Estimated by a model fitted to DFT

## GaP in F-43m, Sn migration by the interstitial mechanism, zinc-blende, charge +2
ML-estimated r2SCAN results
migration barrier: 1.37 eV

## wurtzite GaN, complex of the Ga vacancy and a Ga vacancy
ML-estimated HSE06 results
binding energy (positive if they attract) (Fermi level at the valence band's top): 0.63 eV

## crystalline InGaZnO4, with Ga and Zn ordered in rows, Na_Zn-Sn_Ga complex
ML-predicted HSE06 results
binding energy for E_F pinned at the valence band's top: -0.04 eV

## w-AlN, Ba on Al's site next to O on N's site
surrogate HSE06 results
stabilization energy of the pair in Ba_Al(-1) + O_N(-1) → Ba_Al–O_N(-2): 0.94 eV